Machine-learning estimates, not calculations

The Co_i-O_i pair in monoclinic HfO2 was studied in surrogate HSE06 (remark: shallow levels aren't counted), where its thermodynamic charge transition level (0/-1) from the valence band equals 3.4 eV. Within ML-HSE06, substitutional Be on the C site and substitutional Ti on the C site side by side in diamond (remark: shallow levels aren't counted) is found to have a 0/-1 ionization level above the VBM of 3.09 eV. Within ML-predicted r2SCAN, Au migration by the interstitial mechanism in YOF [R-3m] (rhombohedral, charge -1) is found to have a rate-limiting migration barrier of 1.37 eV. The +1 state of Pt atom at an interstitial site in LaAlO3 [R-3c] (rhombohedral) was studied in surrogate r2SCAN, where its migration energy equals 1.87 eV. The interstitial Ge atom carrying total charge -2 in β-Si3N4 was studied in ML-estimated r2SCAN, where its activation energy for migration equals 0.39 eV. The 1NN complex of the Mg-on-C substitution with one Bi atom in place of a host C atom in 3C-SiC was studied in surrogate HSE06, where its pair binding energy for a Fermi level at the conduction band's bottom equals 1.08 eV. Within surrogate HSE, a vanadium interstitial paired with gallium-site indium in GaN (gallium nitride) (remark: shallow levels aren't counted) is found to have an ε(+3/+2) − E$_{v}$ of 1.23 eV. A complex of a Ga atom occupying a Ge site and an extra, interstitial N atom in diamond-cubic Ge was studied in ML-predicted HSE06, where its binding energy associated with Ga_Ge(-1) + N_i(+1) → Ga_Ge–N_i(0) equals 0.75 eV. Diffusing Ga interstitials [+1] in Cu2O (cuprite) was studied in surrogate r2SCAN, where its kinetic barrier to long-range diffusion equals 0.58 eV. Within ML-HSE06, the 1NN complex of Ag on the W sublattice with the Ga_W substitutional defect in bulk 2H-WS2 is found to have a neutral complex dissociation energy of 0.72 eV. An extra Cr atom between lattice sites and Mo substituting for In side by side in bixbyite In2O3 [Ia-3] was studied in ML-estimated HSE06, where its binding energy with pair and constituents neutral equals 0.72 eV. Within ML-estimated HSE06, the Cr_i defect in the first coordination shell of S substituting for N in cubic BN is found to have a binding energy (positive if they attract) (S_N(+1) + Cr_i(+2) → S_N–Cr_i(+3)) of -1.84 eV. Mg occupying one In site in the first coordination shell of one Ta atom in place of a host In atom in In0.5Ga0.5As, with In and Ga in alternate (001) planes (the real alloy is mostly random) was studied in estimated HSE06 (remark: shallow levels aren't counted), where its thermodynamic +1/0 level above the valence band equals 0.59 eV. The P_Ga-Ti_Ga complex in β-Ga2O3 was studied in ML-HSE06, where its charge-neutral pair binding energy equals 0.11 eV. Within estimated HSE06, Pd on Si's site next to interstitial Co in Si-I (remark: shallow levels aren't counted) is found to have a transition level above valence band (0/-1) of 0.89 eV. A nearest-neighbor pair of a F_O substitution and Br replacing an O atom in alpha-quartz SiO2 [P3221] was studied in ML-estimated HSE06 (remark: shallow levels aren't counted), where its ε(0/-2) referenced to the valence band edge equals 6.86 eV. Within ML-HSE06, Si on O's site next to interstitial Fe in θ-Al2O3 (remark: shallow levels aren't counted) is found to have a +6/+4 level, VBM-referenced of 0.98 eV. A complex of substitutional Sr on the La sublattice and a Ni interstitial in hexagonal La2O3 was studied in estimated HSE06 (remark: shallow levels aren't counted), where its ε(+2/+1) referenced to the valence band edge equals 1.08 eV. La replacing an In atom paired with O replacing an In atom in InGaZnO4 [P2/m] (an ordered alloy) was studied in ML-estimated HSE06 (remark: shallow levels aren't counted), where its 0/-1 transition level relative to the CBM (downward) equals 0.69 eV. The Ge_Zr substitutional defect with the La-on-Hf substitution as its nearest neighbour in HfZrO4 [Pc] (an ordered alloy) was studied in estimated HSE06 (remark: shallow levels aren't counted), where its thermodynamic +2/+1 level above the valence band equals 0.42 eV. Be_Sc + V_Sc complex in charge state -4 in bixbyite Sc2O3 was studied in ML-estimated HSE06, where its kinetic barrier to long-range diffusion equals 1.94 eV. Ge on Ti's site next to S on O's site in rutile TiO2 was studied in ML-HSE06, where its binding energy for all-neutral constituents equals 0.16 eV. Within surrogate HSE06, a nearest-neighbor pair of a Mo interstitial and Sc replacing a Mo atom in bulk 2H-MoS2 is found to have a binding energy associated with Sc_Mo(-2) + Mo_i(+2) → Sc_Mo–Mo_i(0) of 2.26 eV. Within ML-estimated HSE06, Fe atom at an interstitial site [+1] in GeO2 [P42/mnm] (rutile) is found to have an activation energy for migration of 0.39 eV.